Estimates from a network trained on simulations (not simulated directly):

We ran ML-r2SCAN and HSE06 on MgRuO3 (Cmcm) and found that its static k value is 22.7.
When trigonal ZrLi₂F₆ is calculated with ML-r2SCAN, the static k value is 9.0.